P4/nmm GdNi0.648Zr0.072Bi1.91 has an ML-estimated lattice constant c that is 7.83 ångströms.
Y2.25Sc0.75Al5O12 has an ML-estimated band gap that is 7.52 electronvolts.
Al2Te2Na has an ML-estimated band gap that is 1.82 electronvolts.
Fm-3c YNi13 has an ML-estimated Debye temperature that is 455 K.
Cs2KBi0.8Lu0.2Br6 has an ML-estimated band gap that is 3.02 electronvolts.
TiAu3 has an ML-estimated volume per atom that is 16.83 Å³.
K2HgH2Cl4O0.9Se0.1 has an ML-estimated band gap that is 3.40 electronvolts.
ZnWO3Br0.8Cl1.2 has an ML-estimated band gap that is 3.54 electronvolts.